These calculated values have been blurred a little, so none is exact.

Approximate r²SCAN+rVV10 puts the W$_{ad}$ (unrelaxed) for HfSe$_{2}$ monolayer in contact with Re (0001) at about 1.09 J m⁻².
Using approximate DFT-HSE06, we find that the interfacial segregation energy relative to bulk In$_{0.5}$Ga$_{0.5}$P for the fluorine interstitial at the interface between In$_{0.5}$Al$_{0.5}$P and the In$_{0.5}$Ga$_{0.5}$P(001) substrate (1.55 × 10¹⁴ atoms per square centimeter) is about -0.76 eV.
Turning to cubic VH$_{2}$ (111)/cubic PoO$_{2}$ (111) (remark: this method failed a lab check: a barrier's change between two metals on one substrate), the approximate r²SCAN+rVV10 with HSE06 band edges p-type Schottky barrier amounts to 2.5 eV.
The conduction band lineup (second layer measured from the first layer) for In0.25Al0.0625Ga0.6875As/InP on InP(001), according to approximate HSE06+SOC, is about 0.17 eV.
If approximate DFT-r2SCAN is used for carbon substituted for nitrogen at the interface of In$_{0.25}$Ga$_{0.75}$N grown on GaN(0001) (2.85 × 10¹⁴ atoms per square centimeter), the resulting substitutional impurity energy on the nitrogen site in the bulk region of In$_{0.25}$Ga$_{0.75}$N, referenced to the principal interface site is 0.05 eV.
Checked the approximate DFT-r2SCAN (+2/0) defect level above the top of the valence band for a complex of O substituting for P and Si substituting for Ga (OP–SiGa) in 3C-gallium monophosphide and got about 0.7 eV.
Note that the approximate DFT-HSE06 metastable (0/-1) defect level below the bottom of the conduction band for Hf on Si's site next to interstitial K in α-quartz SiO2 (P3221) (remark: the host may rearrange around Hf_Si–K_i(0); the host may rearrange around Hf_Si–K_i(-1)) is about 1.88 eV.
Note on ZrSeS/MoSe$_{2}$ bilayer (remark: this method failed a lab check: barrier for holes): valence band lineup (bottom layer measured from the top layer) with approximate r²SCAN+rVV10 with HSE06 band edges is about 1.02 eV.
Estimated conduction band lineup (top layer measured from the bottom layer) for CF/In2Se3-oct bilayer (approximate r²SCAN+rVV10 with HSE06 band edges): about 1.2 eV.
